Learned estimates of DFT results for known or invented materials (not first-principles results):

Crystal, Functional, Remark, Electron Schottky barrier [eV]
I-4 Ni3P(110) on R-3 La4Ti3O12(0001), ML-r2SCAN+rVV10 with HSE06 band edges, this method failed a lab check, 0.99
"RbLuS2(0001) with an Al(110) overlayer, lattice match 2", ML-r2SCAN+rVV10 with HSE06 band edges, this method failed a lab check, 3.00
"Zn2SnO4(010) [spinel (110)] with a Cu(111) overlayer, lattice match 2", ML-r2SCAN+rVV10 with HSE06 band edges, this method failed a lab check, 0.58
Fm-3m PtIn2(111) on C2/m Ga2O3(100), ML-r2SCAN+rVV10 with HSE06 band edges, this method failed a lab check, 0.23
Pm-3m PrB6(111) on I41/amd BaCu2O2(100), ML-r2SCAN+rVV10 with HSE06 band edges, this method failed a lab check; 4f levels left out, 0.90
CaZn2P2(10-11) with a Cu3Al(001) overlayer, ML-r2SCAN+rVV10 with HSE06 band edges, this method failed a lab check, 0.95
P4/mmm TiAl(110) on Pm-3m BaZrO3(100), ML-r2SCAN+rVV10 with HSE06 band edges, this method failed a lab check, 0.83
SrAl4O7(110) with a Mn3Ga(001) overlayer, ML-r2SCAN+rVV10 with HSE06 band edges, this method failed a lab check, 1.53
Pmmn Cu3Al(001) on Pm-3m Ca3SnO(110), ML-r2SCAN+rVV10 with HSE06 band edges, this method failed a lab check, 0.67
ZnTiO3(10-14) with an IrO2(110) overlayer, ML-r2SCAN+rVV10 with HSE06 band edges, this method failed a lab check, 2.17
LiF(100) with a SrHg(100) overlayer, ML-r2SCAN+rVV10 with HSE06 band edges, this method failed a lab check, 4.89
"Pmmn Ag3Sn(100) on P21/c ZrO2(11-1), fit 2", ML-r2SCAN+rVV10 with HSE06 band edges, this method failed a lab check, 1.47
BaWO4(001) with a VNi3(001) overlayer, ML-r2SCAN+rVV10 with HSE06 band edges, this method failed a lab check, 1.38
P-6m2 MoP(10-11) on P63/mmc Na3P(0001), ML-r2SCAN+rVV10 with HSE06 band edges, this method failed a lab check, -0.22
LiC(101) with a FeNi3(100) overlayer, ML-r2SCAN+rVV10 with HSE06 band edges, this method failed a lab check, 0.60
"SnO2(100) with a Ti3B4(001) overlayer, lattice match 2", ML-r2SCAN+rVV10 with HSE06 band edges, this method failed a lab check, -0.63